F-43m BN(110) on P63mc AlN(10-10) / ML-r²SCAN+rVV10 (remark: this method failed a lab check) / work of separation 1.3 J m⁻²
Nb₃Se₄(101̄0) [P6₃/m]/AgAuF₄(112) [I4/mcm] stack / ML-r²SCAN+rVV10 (remark: this method failed a lab check) / work of separation 2.5 J m⁻²